These calculated values have been blurred a little, so none is exact.

For the cubic PbTe(100)/cubic CaS(100) heterojunction, the conduction-band offset (PbTe minus CaS) at the approximate r2SCAN+rVV10 with HSE06 band edges level of theory is about -1.57 eV.
System: the interface of Si0.375Ge0.53125Sn0.09375 with Si0.125Ge0.875, pseudomorphic on Ge(001); functional: approximate HSE06 + SOC; conduction-band offset (Si0.125Ge0.875 minus Si0.375Ge0.53125Sn0.09375): about -0.1 eV.
Approximate HSE06 + SOC valence-band offset (In0.3125Al0.6875P minus In0.3125Al0.0625Ga0.625P) for In0.3125Al0.6875P/In0.3125Al0.0625Ga0.625P on In0.3125Al0.6875P(001): -0.29 eV.
The approximate DFT-r2SCAN number for the energy with respect to the main interfacial site when substituting for nitrogen in the fourth atomic layer of GaN of oxygen substituted for nitrogen at the interface of Al0.25Ga0.75N grown on GaN(0001) (2.85 × 10¹⁴ atoms per square centimeter) is about 0.0 eV.
For Cu as an interstitial at the interface of Si0.5Ge0.5 on Si(110) (1.19×10¹⁴ per cm²) (remark: the alloy is an ordered stand-in), we find the approximate DFT-r2SCAN ΔE_seg (Si0.5Ge0.5 bulk → interface) to be -0.16 eV.
In the approximate r2SCAN (Ansatz, on VASP's structure) description of substitutional As on Ge site 6 of plane 4, with 2 Ge and 2 Si nearest neighbors, in wide sample 6 of an amorphous Ti0.50(Si,Ge)0.50 contact to Si0.5Ge0.5, the energy of segregation from the bulk is -0.45 eV.
We report the approximate DFT-HSE06 trap level E_t − E_v (3-/4-) for a divacancy (V2) (V_Ge–V_Ge) in diamond-cubic Ge as about 0.5 eV.
Evaluating the pairing energy for neutral pair from neutral constituents (energy released on pairing) for C substituting for Si neighboring O substituting for N (C_Si–O_N) in β-Si3N4 (remark: the host may rearrange around O_N(0)) with approximate DFT-HSE06 gives about 3.1 eV.
For the Schottky barrier Φ_n for the Nb2CS2/1L-WSSe (Se side down) contact (remark: this method failed a lab check: a barrier's change between two contacts, against spectra), the approximate r2SCAN+rVV10 with HSE06 band edges value is 1.5 eV.
In approximate DFT-r2SCAN, the impurity transfer energy from bulk GaN to bulk AlN associated with substitutional Si on the Al or Ga site at the AlN/GaN(0001) heterointerface (2.85 × 10¹⁴ atoms per square centimeter) is 0.72 eV.
For the orthorhombic NdGaO3(100)/orthorhombic GdScO3(100) interface, the W_sep expected from approximate r2SCAN+rVV10 is about 2.7 J/m².
Approximate DFT-HSE06 metastable trap level E_t − E_v (2+/+) for a substitutional Bi dopant neighboring a native Si interstitial (Bi_Si–Si_i) in diamond cubic Si: about 0.60 eV.
